Properties predicted by machine learning for real and hypothetical materials (not first-principles results).

[ML-r2SCAN with HSE06's shift] a-In₇Sb₂S₉₁ (remark: a learned potential made the glass; this method failed a lab check): estimated Tauc-plot optical bandgap = 2.05 eV
[ML-r2SCAN with HSE06's shift] a-Ge₁₉As₃₂Te₁₅Se₃₄ (remark: a learned potential made the glass; this method failed a lab check): estimated Tauc-plot optical bandgap = 1.06 eV
[ML-r2SCAN with HSE06's shift] a-Si₃₁S₆₉ (remark: a learned potential made the glass; this method failed a lab check): estimated Tauc-plot optical bandgap = 3.49 eV
[ML-r2SCAN with HSE06's shift] amorphous 81ZrO₂·19Bi₂O₃ (remark: a learned potential made the glass; this method failed a lab check): estimated Tauc-plot optical bandgap = 3.88 eV
[ML-r2SCAN with HSE06's shift] amorphous 78.8SiO₂·11.5Al₂O₃·9.7Y₂O₃ (remark: a learned potential made the glass; this method failed a lab check): estimated Tauc-plot optical bandgap = 6.61 eV
[ML-r2SCAN with HSE06's shift] a-Si₁₅As₆Sb₅₈Te₂₁ (remark: a learned potential made the glass; this method failed a lab check): estimated Tauc-plot optical bandgap = 0.30 eV
[ML-r2SCAN with HSE06's shift] amorphous Al82Zr9La6Hf3 oxide (remark: a learned potential made the glass; this method failed a lab check): estimated Tauc-plot optical bandgap = 5.89 eV
[ML-r2SCAN with HSE06's shift] amorphous 36.1Nb₂O₅·53.1TeO₂·10.9TiO₂ (remark: a learned potential made the glass; this method failed a lab check): estimated Tauc-plot optical bandgap = 3.74 eV
[ML-r2SCAN with HSE06's shift] amorphous Ge38Sb36Te26 (remark: a learned potential made the glass; this method failed a lab check): estimated Tauc-plot optical bandgap = 0.27 eV
[ML-r2SCAN with HSE06's shift] a-La₂₈Te₆₂S₁₀ (remark: a learned potential made the glass; this method failed a lab check): estimated Tauc-plot optical bandgap = 1.35 eV
[ML-r2SCAN with HSE06's shift] amorphous 71PbO·29Na₂O (remark: a learned potential made the glass; this method failed a lab check): estimated Tauc-plot optical bandgap = 2.53 eV
[ML-r2SCAN with HSE06's shift] a-Si₂₂Sb₁₉Te₅₉ (remark: a learned potential made the glass; this method failed a lab check): estimated Tauc-plot optical bandgap = 1.01 eV
[ML-r2SCAN with HSE06's shift] amorphous 53.3La₂O₃·36.1HfO₂·10.7Nb₂O₅ (remark: a learned potential made the glass; this method failed a lab check): estimated Tauc-plot optical bandgap = 4.74 eV
[ML-r2SCAN with HSE06's shift] amorphous Al62Zr20Si18 oxide (remark: a learned potential made the glass; this method failed a lab check): estimated Tauc-plot optical bandgap = 5.63 eV
[ML-r2SCAN with HSE06's shift] amorphous Hf85Te10Cr5 oxide (remark: a learned potential made the glass; this method failed a lab check): estimated Tauc-plot optical bandgap = 4.32 eV
[ML-r2SCAN with HSE06's shift] a-(HfO₂)₀.₄₁(TiO₂)₀.₃₂(ZrO₂)₀.₂₇ (remark: a learned potential made the glass; this method failed a lab check): estimated Tauc-plot optical bandgap = 4.32 eV